| crystal | space group | case | method | remark | result |
|---|---|---|---|---|---|
| ordered GaSb$_{0.5}$As$_{0.5}$ | P$\bar{4}$m2, No. 115 | antisite Sb on the Ga sublattice (SbGa), growth conditions giving the lowest defect formation energy | ML-r2SCAN+rVV10 with HSE06 band edges | further charges may be stable | midgap formation energy 1.57 eV |
| Ca3ScAlSb4 | P-43n | interstitial Ar | an ML model of the study of a defect (r2SCAN, against HSE06's band edges) | further charges may be stable | defect formation energy at mid-gap under the most favorable growth conditions 2.26 eV |
| m-lanthanum vanadate | - | substitutional Zr impurity at the La site (Zr$_{La}$), growth conditions giving the lowest defect formation energy | ML-r2SCAN with HSE06 band edges | further charges may be stable | midgap formation energy 0.50 eV |
| BaLaAuSeS$_{2}$ | Cmcm, No. 63 | substitutional Hf impurity at the Ba site (HfBa), growth conditions giving the lowest defect formation energy | ML-r2SCAN+rVV10 with HSE06 band edges | further charges may be stable | midgap formation energy 2.97 eV |
| Er3ScS6 | P21/m | Er on S's site, in the growth that favours it most | ML-r2SCAN+rVV10 with HSE06 band edges | further charges may be stable | midgap formation energy 1.22 eV |
| La4Zr3GeBi4O20 | Cm | N on O's site | an ML model of the study of a defect (r2SCAN, against HSE06's band edges) | further charges may be stable | defect formation energy at mid-gap under the most favorable growth conditions 3.04 eV |
| Bi$_{4}$SiSe$_{7}$ | P$\bar{3}$m1, No. 164 | N interstitial defect (N$_{i}$) | an ML model of the study of a defect (r2SCAN+rVV10, against HSE06's band edges) | further charges may be stable | defect formation energy at mid-gap under the most favorable growth conditions 2.84 eV |
| Cu$_{2}$HgSiTe$_{3}$Se | Cm, No. 8 | substitutional La impurity at the Hg site (LaHg), growth conditions giving the lowest defect formation energy | ML-r2SCAN+rVV10 with HSE06 band edges | further charges may be stable | midgap formation energy 1.92 eV |